{"formula": "Bi2CaO4", "sg": "Pbcm, orthorhombic", "xc": "ML-r²SCANh", "high-frequency dielectric constant": 4.41}
{"formula": "PrZn2AgO4", "sg": "I-42m, tetragonal", "xc": "ML-r2SCAN meta-GGA", "high-frequency dielectric constant": 4.96}
{"formula": "SnPbGe2Se4", "sg": "Pm, monoclinic", "xc": "ML-r2SCAN meta-GGA", "high-frequency dielectric constant": 13.8}
{"formula": "KTl2PaS4", "sg": "P2/m", "xc": "ML-r²SCAN and r²SCAN+rVV10", "high-frequency dielectric constant": 6.39}
{"formula": "LiTaO7Se2", "sg": "Cmcm, orthorhombic", "xc": "ML-r²SCAN and r²SCAN+rVV10", "high-frequency dielectric constant": 3.94}
{"formula": "NdBi2O4Br", "sg": "P4/mmm", "xc": "ML-HSE06 hybrid DFT", "high-frequency dielectric constant": 5.18}
{"formula": "AlZnLa3S7", "sg": "P63, hexagonal", "xc": "ML-r2SCAN meta-GGA", "electronic part of the relative permittivity at the r²SCAN level": 6.08}
{"formula": "LuTaO4", "sg": "P2/c", "xc": "ML-r2SCAN meta-GGA", "electronic part of the relative permittivity at the r²SCAN level": 4.39}